# Properties predicted by machine learning for known or invented materials (not first-principles results)

Compound; Space group; Theory; Abbe number V_d
Ca2TcF8; #12; ML-r2SCAN shifted to the HSE06 gap; 63
RbNaBr2; #166; ML-r2SCAN+rVV10 shifted to the HSE06 gap; 37.0
RbBiHgBr6; #149; ML-r2SCAN+rVV10 shifted to the HSE06 gap; 14.9
Sr5Nb2O10; #61; ML-r2SCAN shifted to the HSE06 gap; 31.5